Surrogate-model predictions

Formula; Method; Remark; Work of separation [J/m²]
P63/mmc TaS2(0001) on P-3m1 SrZn2P2(0001); ML-estimated r²SCAN+rVV10; this method failed a lab check: work of separation; 0.55
I4/m Zr5Te4(100) on R-3m KErS2(0001); ML-estimated r²SCAN+rVV10; this method failed a lab check: work of separation; 0.23
Na(100) (Im-3m)/Ga(111) (Cmce) stack; ML-estimated r²SCAN+rVV10; -; 1.18
Ce(111) on Ta-ended Ta2B(001) (CuAl2 structure); ML-estimated r²SCAN+rVV10; this method has passed no lab check, and failed one on pairs that react; 3.13